Fe2Pt3Al [Cmmm] by ML-r2SCAN → intraband plasma frequency 5.10 eV
Cu₂RhMg [P4/mmm] by ML-r2SCAN → intraband plasma frequency 5.36 eV
LaCu2InGe [P4/nmm] by ML-r2SCAN → intraband plasma frequency 4.85 eV
ZrY₃H₈ [Pm3̄m] by ML-r2SCAN → intraband plasma frequency 3.32 eV
Ag3Au4 [R-3] by ML-r2SCAN → intraband plasma frequency 7.76 eV
Ag₄Fe₄Zr₃ [Immm] by ML-r2SCAN → intraband plasma frequency 2.92 eV
CeEuF6 [Fm-3m] by ML-r2SCAN → intraband plasma frequency 0.36 eV
Ag₆La₂Ca [P6/mmm] by ML-r2SCAN → intraband plasma frequency 4.32 eV
Y2GaAl3 [Pmm2] by ML-r2SCAN → intraband plasma frequency 4.44 eV
Ga₃CoTa [Cmcm] by ML-r2SCAN → intraband plasma frequency 3.03 eV
IrTe₂ [Pnma] by ML-r2SCAN+rVV10 → intraband plasma frequency 2.14 eV
Pt₉Y₂Ca [R3̄m] by ML-r2SCAN → intraband plasma frequency 3.50 eV
Fe₈Y₃Ge [R3m] by ML-r2SCAN → intraband plasma frequency 2.13 eV
Au₂Sn₃Ni₇ZnPu₆ [P4/mbm] by ML-r2SCAN → intraband plasma frequency 1.59 eV
Fe2IrPt6 [I4/m] by ML-r2SCAN → intraband plasma frequency 3.58 eV
Pt₈La₃Ca [R3m] by ML-r2SCAN → intraband plasma frequency 3.31 eV
Sr16FeP4Pt [P63/mmc] by ML-r2SCAN → intraband plasma frequency 1.15 eV
Ba₂V₄C [Pbam] by ML-r2SCAN → intraband plasma frequency 1.85 eV
Ir₉Zr₂Hf [P4/mmm] by ML-r2SCAN → intraband plasma frequency 5.62 eV
Ti5GaGe3 [P63/mcm] by ML-r2SCAN → intraband plasma frequency 2.53 eV
GaNi₃H [Pm3̄m] by ML-r2SCAN → intraband plasma frequency 2.29 eV
ZnRuCrNb [F4̄3m] by ML-r2SCAN → intraband plasma frequency 0.79 eV
GaCu [Cmcm] by ML-r2SCAN, from the Fermi surface → average plasma frequency 8.04 eV
Ni₇Mg₂Ca₃ [R3̄m] by ML-r2SCAN → intraband plasma frequency 3.00 eV
AgY₄Ti [P4/mmm] by ML-r2SCAN → intraband plasma frequency 2.36 eV
Ba30Mn2Ag3Pd5 [P-31c] by ML-r2SCAN → intraband plasma frequency 1.18 eV
Pd₇Ir₁₁Zn₄₂Mn [P6̄m2] by ML-r2SCAN → intraband plasma frequency 3.72 eV
La2Li15Cu2 [R-3m] by ML-r2SCAN → intraband plasma frequency 2.85 eV
Sr2MgAlVPd7 [Ibam] by ML-r2SCAN → intraband plasma frequency 2.49 eV
MgRh₄Se₂Al [P1] by ML-r2SCAN → intraband plasma frequency 2.47 eV
CaPtAl4 [Cmcm] by ML-r2SCAN → intraband plasma frequency 5.02 eV
Rh₆TaSc [Fm3̄m] by ML-r2SCAN → intraband plasma frequency 6.15 eV